Estimates for ideal, clean interfaces

ML-predicted r²SCAN+rVV10 gives HfSe3(001) deposited on tetragonal HfO2(001) an interfacial work of separation of 0.35 J/m2.

ML-predicted r²SCAN+rVV10 predicts that Pnma Ni2Si(001) on P42/mnm SnO2(101) (remark: this method failed a lab check: work of separation) has an interfacial work of separation of 2.44 J/m2.

ML-predicted r²SCAN+rVV10 predicts that Ag(001) on Cu2O(111) (cuprite structure) (remark: this method failed a lab check: a work of adhesion's change between two substrates) has an interfacial work of separation of 1.68 J/m2.

ML-predicted r²SCAN+rVV10 gives P3121 GaPO4(0001) on Pnma SnSe(100) an interfacial work of separation of 0.99 J/m2.